Ta7Ti7Ni3C8 (Pca2_1) was studied in ML-DFT (PBEsol), where its ρ(300 K) equals 64 μΩ cm.

Within ML-DFT (r2SCAN), Cu3Ag3Zn2 (P2_1/m) is found to have a ρ(300 K) of 4.43 μΩ cm.

Within ML-DFT (r2SCAN), PdZn (P2_1/m) is found to have a ρ(300 K) of 4.25 μΩ cm.

Within ML-DFT (r2SCAN), Dy2NiGe2Pt (Fmmm) is found to have a ρ(300 K) of 48 μΩ cm.

MgNi7B3 (I41/amd) was studied in ML-PBEsol + SOC, where its ρ(300 K) equals 25.1 μΩ cm.

Within ML-DFT (r2SCAN), Hf4GeN2 (Cmcm) is found to have a ρ(300 K) of 55 μΩ cm.

Within ML-DFT (r2SCAN), Na3SrNb4O12 (Im-3) is found to have a ρ(300 K) of 28.8 μΩ cm.

Within ML-DFT (r2SCAN), Sc3Al10O16 (I-43m) is found to have a ρ(300 K) of 78 μΩ cm.

TiTcSb2 (P4/mmm) was studied in ML-DFT (r2SCAN), where its ρ(300 K) equals 33.5 μΩ cm.

Within ML-DFT (r2SCAN), SrZn13Au5 (P-6m2) is found to have a ρ(300 K) of 19.5 μΩ cm.

Within ML-DFT (r2SCAN), TbFe4B (P6/mmm) is found to have a ρ(300 K) of 30.1 μΩ cm.

Nb4Ni3 (P6/mmm) was studied in ML-DFT (r2SCAN), where its ρ(300 K) equals 36.5 μΩ cm.

Within ML-DFT (PBEsol), CoSe (P4/nmm) is found to have a ρ(300 K) of 41.3 μΩ cm.

HoPtZn (Cm) was studied in ML-DFT (r2SCAN), where its ρ(300 K) equals 29.3 μΩ cm.

Within ML-DFT (r2SCAN), V4AsSiC2 (P-6m2) is found to have a ρ(300 K) of 31.6 μΩ cm.

ordered YGe0.5Si1.5 (C222_1) was studied in ML-DFT (r2SCAN), where its ρ(300 K) equals 30.4 μΩ cm.